Estimates for ideal, clean interfaces

At the ML-predicted r2SCAN+rVV10 level, the Mo(100) [Im$\bar{3}$m]/RbF(100) [Fm$\bar{3}$m] interface (remark: this method failed a lab check: work of separation) shows a work of interfacial separation of 0.54 J m⁻².
At the ML-predicted r2SCAN+rVV10 level, the NiB(010) [Cmcm]/SnSe$_2$(0001) [P$\bar{3}$m1] interface (remark: this method failed a lab check: work of separation) shows a work of interfacial separation of 0.77 J m⁻².